Ta$_5$Al$_2$N$_3$ (tantalum aluminum nitride) (No. 166) | ML-DFT-r2SCAN | imaginary part of the interband dielectric function at 1.5 eV 33.3
Ta$_4$As$_3$ (tantalum arsenide) (No. 63) | ML-DFT-r2SCAN | imaginary part of the interband dielectric function at 1.5 eV 27.6
Hf2PtCu (P4/mmm) | ML-DFT-r2SCAN | imaginary part of the interband dielectric function at 1.5 eV 20.5
Nb6CoGe (Pm-3) | ML-DFT-r2SCAN | imaginary part of the interband dielectric function at 1.5 eV 47.8
NiCu3Te4 (P42/m) | ML-DFT-r2SCAN | imaginary part of the interband dielectric function at 1.5 eV 12.4
La-Ga-Sn compound La$_4$Ga$_2$Sn$_5$ (No. 107) | ML-DFT-r2SCAN | imaginary part of the interband dielectric function at 1.5 eV 25.5
CaNiSi$_2$ (calcium nickel silicide) (No. 42) | ML-DFT-r2SCAN | imaginary part of the interband dielectric function at 1.5 eV 15.3
In-Ni-Cu-Sn compound InNiCuSn (No. 216) | ML-DFT-r2SCAN | imaginary part of the interband dielectric function at 1.5 eV 21.2
Sc6PN2Ge3 (C2/m) | ML-DFT-r2SCAN | imaginary part of the interband dielectric function at 1.5 eV 18.3
Y-Mn-Ru compound Y$_4$Mn$_3$Ru (No. 123) | ML-DFT-r2SCAN | imaginary part of the interband dielectric function at 1.5 eV 19.0
Yb3Fe5Cu3Ag6Pd (I4mm) | ML-DFT-r2SCAN | imaginary part of the interband dielectric function at 1.5 eV 21.7
BaY$_2$Si$_6$ (barium yttrium silicide) (No. 191) | ML-DFT-r2SCAN | imaginary part of the interband dielectric function at 1.5 eV 26.7
ZrTa$_2$N$_4$ (zirconium tantalum nitride) (No. 63) | ML-DFT-r2SCAN | imaginary part of the interband dielectric function at 1.5 eV 12.1
Co3Pt2Al4 (C2/m) | ML-DFT-r2SCAN | imaginary part of the interband dielectric function at 1.5 eV 19.7
Y17Mg4Al3InSi18 (Amm2) | ML-DFT-r2SCAN | imaginary part of the interband dielectric function at 1.5 eV 21.1
Sc-Ir-Au compound Sc$_2$IrAu$_{16}$ (No. 160) | ML-DFT-r2SCAN | imaginary part of the interband dielectric function at 1.5 eV 24.7